Surrogate-model predictions (not simulated directly):

With ML-DFT-r2SCAN, we obtain for monoclinic Ni2ScZn2 (C2/m, No. 12) a ρ0λ product of 12.5 ×10⁻¹⁶ Ω m².
With ML-DFT-r2SCAN, we obtain for orthorhombic Ag3Mg3Ru6Y (Immm, No. 71) a ρ0λ product of 14.5 ×10⁻¹⁶ Ω m².
Calculations on Ta5SbMn4 (P4/mmm) with ML-DFT-r2SCAN yield a ρ0λ product of 25.3 ×10⁻¹⁶ Ω m².
Calculations on Zn3Ga8 (Pm-3m) with ML-DFT-r2SCAN yield a ρ0λ product of 11.0 ×10⁻¹⁶ Ω m².
Calculations on orthorhombic Ag2Au5Rh (Immm, No. 71) with ML-DFT-r2SCAN yield a ρ0λ product of 13.4 ×10⁻¹⁶ Ω m².
With ML-DFT-r2SCAN, we obtain for Pd8InTe2 (C2/m) a ρ0λ product of 18.8 ×10⁻¹⁶ Ω m².
Calculations on orthorhombic Ge6N5O3Sr18Y3 (Amm2, No. 38) with ML-r²SCAN+rVV10 yield a ρ0λ product of 195 ×10⁻¹⁶ Ω m².
With ML-DFT-r2SCAN, we obtain for Sr3Zn2Co6Pt4 (Amm2) a ρ0λ product of 25.7 ×10⁻¹⁶ Ω m².
Calculations on trigonal Al9La2Mn9Ni4 (P3, No. 143) with ML-DFT-r2SCAN yield a ρ0λ product of 38.9 ×10⁻¹⁶ Ω m².
With ML-r²SCAN+U, we obtain for CoPd2ZrO6 (P2/m) a ρ0λ product of 52.7 ×10⁻¹⁶ Ω m².
With ML-DFT-r2SCAN, we obtain for ZrInAl (I41/amd) a ρ0λ product of 25.9 ×10⁻¹⁶ Ω m².
With ML-DFT-r2SCAN, we obtain for orthorhombic MgMnSb (Pnma, No. 62) a ρ0λ product of 38.6 ×10⁻¹⁶ Ω m².
Calculations on cubic GaRhZn2Zr4 (P-43m, No. 215) with ML-DFT-r2SCAN yield a ρ0λ product of 28.9 ×10⁻¹⁶ Ω m².
Calculations on orthorhombic BaMg2Sn4 (Immm, No. 71) with ML-DFT-r2SCAN yield a ρ0λ product of 27.1 ×10⁻¹⁶ Ω m².
Calculations on trigonal CaGe2MgPt9Sc (P-3m1, No. 164) with ML-DFT-r2SCAN yield a ρ0λ product of 19.5 ×10⁻¹⁶ Ω m².
Calculations on orthorhombic Au4Cu3K (Pmma, No. 51) with ML-DFT-r2SCAN yield a ρ0λ product of 17.0 ×10⁻¹⁶ Ω m².
Calculations on monoclinic As3AuSn2 (Cc, No. 9) with ML-r²SCAN+rVV10 yield a ρ0λ product of 164 ×10⁻¹⁶ Ω m².
Calculations on orthorhombic AgAsMg (Pnma, No. 62) with ML-DFT-r2SCAN yield a ρ0λ product of 490 ×10⁻¹⁶ Ω m².
Calculations on monoclinic La7Rh9Sc7ThZn (Cm, No. 8) with ML-DFT-r2SCAN yield a ρ0λ product of 28.4 ×10⁻¹⁶ Ω m².
Calculations on tetragonal Al2Ga2Ni3 (I4/mmm, No. 139) with ML-DFT-r2SCAN yield a ρ0λ product of 10.2 ×10⁻¹⁶ Ω m².
Calculations on tetragonal Al10B6Mn3Rh5Ti6 (P4/mbm, No. 127) with ML-DFT-r2SCAN yield a ρ0λ product of 38.2 ×10⁻¹⁶ Ω m².
Calculations on tetragonal FeGe3Nb4 (I4/mcm, No. 140) with ML-DFT-r2SCAN yield a ρ0λ product of 27.3 ×10⁻¹⁶ Ω m².
With ML-DFT-r2SCAN, we obtain for MgIn3GaRh6Au17 (Cmc21) a ρ0λ product of 20.0 ×10⁻¹⁶ Ω m².
Calculations on tetragonal CoIrP2Y (I-4m2, No. 119) with ML-DFT-r2SCAN yield a ρ0λ product of 19.7 ×10⁻¹⁶ Ω m².